Learned estimates of DFT results for possibly hypothetical materials.

We ran ML-HSE06 + spin-orbit coupling on the InxGa1−xSb (x = 0.5)/InxAl1−xSb (x = 0.4375) heterojunction grown on InP(001) (remark: this method failed a lab check) and found that its conduction band discontinuity ΔE_c (positive if higher in the second layer) is 0.22 eV.
When the In0.25Ga0.75As0.25Sb0.75/InAs0.25P0.375Sb0.375 heterojunction grown on GaSb(001) is calculated with ML-HSE06 + spin-orbit coupling (remark: this method failed a lab check), the conduction band discontinuity ΔE_c (positive if higher in the second layer) is -0.24 eV.
When the In0.125Al0.75Ga0.125N/GaN heterojunction grown on AlN(10−10) is calculated with ML-HSE06 + spin-orbit coupling (remark: this method failed a lab check), the conduction band discontinuity ΔE_c (positive if higher in the second layer) is -0.36 eV.
When AlAs0.1875P0.8125/Al0.25Ga0.75P on GaP0.9375Sb0.0625(001) is calculated with ML-HSE06 + spin-orbit coupling (remark: this method failed a lab check), the conduction band discontinuity ΔE_c (positive if higher in the second layer) is 0.40 eV.
When the MgS/In0.4375Al0.5625As0.25P0.75 heterojunction grown on GaAs(110) is calculated with ML-HSE06 + spin-orbit coupling (remark: this method failed a lab check), the conduction band discontinuity ΔE_c (positive if higher in the second layer) is -0.36 eV.
When the In0.3125Ga0.6875As0.75Sb0.25/GaAs1−xSbx (x = 0.8125) heterojunction grown on InP(001) is calculated with ML-HSE06 + spin-orbit coupling (remark: this method failed a lab check), the conduction band discontinuity ΔE_c (positive if higher in the second layer) is 0.55 eV.
We ran ML-HSE06 + spin-orbit coupling on the InAs1−xPx (x = 0.625)/In0.3125Al0.1875Ga0.5As0.5Sb0.5 heterojunction grown on GaSb(001) (remark: this method failed a lab check) and found that its conduction band discontinuity ΔE_c (positive if higher in the second layer) is 0.30 eV.
When the Ge/InxGa1−xAs (x = 0.3125) heterojunction grown on AlAs0.9375P0.0625(001) is calculated with ML-HSE06 + spin-orbit coupling (remark: this method failed a lab check), the conduction band discontinuity ΔE_c (positive if higher in the second layer) is -0.28 eV.
We ran ML-HSE06 + spin-orbit coupling on the InP/In0.25Al0.125Ga0.625As0.5Sb0.5 heterojunction grown on InP(001) (remark: this method failed a lab check) and found that its conduction band discontinuity ΔE_c (positive if higher in the second layer) is 0.19 eV.
When the InxAl1−xAs (x = 0.5625)/InxGa1−xAs (x = 0.3125) heterojunction grown on GaAs(001) is calculated with ML-HSE06 + spin-orbit coupling (remark: this method failed a lab check), the conduction band discontinuity ΔE_c (positive if higher in the second layer) is -0.33 eV.
When the In0.125Al0.375Ga0.5N/InxAl1−xN (x = 0.1875) heterojunction grown on GaN(0001) is calculated with ML-HSE06 + spin-orbit coupling (remark: this method failed a lab check), the conduction band discontinuity ΔE_c (positive if higher in the second layer) is 0.28 eV.
When the CdSe/ZnSe heterojunction grown on GaSb(001) is calculated with ML-HSE06 + spin-orbit coupling (remark: this method failed a lab check), the conduction band discontinuity ΔE_c (positive if higher in the second layer) is 0.50 eV.
We ran ML-HSE06 + spin-orbit coupling on AlAs/ZnS0.4375Te0.5625 on GaSb(001) (remark: this method failed a lab check) and found that its conduction band discontinuity ΔE_c (positive if higher in the second layer) is 0.18 eV.
We ran ML-HSE06 + spin-orbit coupling on the Zn0.25Mg0.75S0.4375Te0.5625/ZnTe heterojunction grown on InP(001) (remark: this method failed a lab check) and found that its conduction band discontinuity ΔE_c (positive if higher in the second layer) is 0.34 eV.
When the MgxZn1−xO (x = 0.25)/MgO heterojunction grown on ZnO(0001) is calculated with ML-HSE06 + spin-orbit coupling (remark: this method failed a lab check), the conduction band discontinuity ΔE_c (positive if higher in the second layer) is 1.09 eV.
When the In0.125Ga0.875P0.75Sb0.25/InxGa1−xAs (x = 0.5625) heterojunction grown on AlAs0.875Sb0.125(001) is calculated with ML-HSE06 + spin-orbit coupling (remark: this method failed a lab check), the conduction band discontinuity ΔE_c (positive if higher in the second layer) is -0.69 eV.
When the MgxZn1−xO (x = 0.25)/AlxGa1−xN (x = 0.375) heterojunction grown on GaN(0001) is calculated with ML-HSE06 + spin-orbit coupling (remark: this method failed a lab check), the conduction band discontinuity ΔE_c (positive if higher in the second layer) is 0.45 eV.
When the AlxGa1−xSb (x = 0.875)/InAs heterojunction grown on GaAs(001) is calculated with ML-HSE06 + spin-orbit coupling (remark: this method failed a lab check), the conduction band discontinuity ΔE_c (positive if higher in the second layer) is -0.57 eV.
We ran ML-HSE06 + spin-orbit coupling on the Sn/AlxGa1−xAs (x = 0.5625) heterojunction grown on GaAs(110) (remark: this method failed a lab check) and found that its conduction band discontinuity ΔE_c (positive if higher in the second layer) is 0.54 eV.
When the AlAs1−xPx (x = 0.125)/GaAs heterojunction grown on Si0.25Ge0.75(001) is calculated with ML-HSE06 + spin-orbit coupling (remark: this method failed a lab check), the conduction band discontinuity ΔE_c (positive if higher in the second layer) is 0.02 eV.
We ran ML-HSE06 + spin-orbit coupling on the In0.6875Al0.3125As0.5P0.5/In0.875Ga0.125As0.3125P0.6875 heterojunction grown on InP(001) (remark: this method failed a lab check) and found that its conduction band discontinuity ΔE_c (positive if higher in the second layer) is -0.32 eV.
We ran ML-HSE06 + spin-orbit coupling on the CdS1−xSex (x = 0.8125)/AlxGa1−xSb (x = 0.4375) heterojunction grown on In0.5Al0.5As(001) (remark: this method failed a lab check) and found that its conduction band discontinuity ΔE_c (positive if higher in the second layer) is 1.05 eV.
We ran ML-HSE06 + spin-orbit coupling on the In0.1875Ga0.8125As0.9375P0.0625/In0.1875Al0.0625Ga0.75As0.8125P0.1875 heterojunction grown on GaAs(001) (remark: this method failed a lab check) and found that its conduction band discontinuity ΔE_c (positive if higher in the second layer) is 0.13 eV.
We ran ML-HSE06 + spin-orbit coupling on Al0.75Ga0.25P/GaAs0.625P0.375 on Si0.375Ge0.625(001) (remark: this method failed a lab check) and found that its conduction band discontinuity ΔE_c (positive if higher in the second layer) is 0.48 eV.
We ran ML-HSE06 + spin-orbit coupling on Al0.5625Ga0.4375As0.9375P0.0625/In0.3125Al0.6875P on GaAs(001) (remark: this method failed a lab check) and found that its conduction band discontinuity ΔE_c (positive if higher in the second layer) is -0.34 eV.
We ran ML-HSE06 + spin-orbit coupling on the InxGa1−xP (x = 0.5)/GaP heterojunction grown on GaAs(001) (remark: this method failed a lab check) and found that its conduction band discontinuity ΔE_c (positive if higher in the second layer) is -0.16 eV.
We ran ML-HSE06 + spin-orbit coupling on the In0.375Ga0.625As0.875Sb0.125/In0.875Al0.125As0.25P0.75 heterojunction grown on In0.625Al0.375As(110) (remark: this method failed a lab check) and found that its conduction band discontinuity ΔE_c (positive if higher in the second layer) is 0.34 eV.
We ran ML-HSE06 + spin-orbit coupling on the GaSb/AlxGa1−xSb (x = 0.625) heterojunction grown on InAs(001) (remark: this method failed a lab check) and found that its conduction band discontinuity ΔE_c (positive if higher in the second layer) is 0.38 eV.
When the In0.6875Al0.0625Ga0.25P0.625Sb0.375/Zn0.3125Cd0.1875Mg0.5Se0.75Te0.25 heterojunction grown on GaSb(001) is calculated with ML-HSE06 + spin-orbit coupling (remark: this method failed a lab check), the conduction band discontinuity ΔE_c (positive if higher in the second layer) is 0.46 eV.
When the AlAs1−xPx (x = 0.0625)/GaSb heterojunction grown on ZnTe(001) is calculated with ML-HSE06 + spin-orbit coupling (remark: this method failed a lab check), the conduction band discontinuity ΔE_c (positive if higher in the second layer) is 0.26 eV.
When the ZnS0.25Se0.6875Te0.0625/Ge heterojunction grown on GaAs(110) is calculated with ML-HSE06 + spin-orbit coupling (remark: this method failed a lab check), the conduction band discontinuity ΔE_c (positive if higher in the second layer) is -0.04 eV.
When the MgxZn1−xO (x = 0.25)/AlN heterojunction grown on GaN(0001) is calculated with ML-HSE06 + spin-orbit coupling (remark: this method failed a lab check), the conduction band discontinuity ΔE_c (positive if higher in the second layer) is 1.40 eV.